compound, symmetry, theory, θ_D [K]
tetragonal La2TiAlSb2O2, No. 115, ML-r2SCAN, 294
orthorhombic Na2TiGeS5, No. 38, ML-r2SCAN, 270
monoclinic Cu8Sn2Zn, No. 12, ML-r2SCAN, 286
monoclinic Sc6TiS5, No. 12, ML-r2SCAN, 524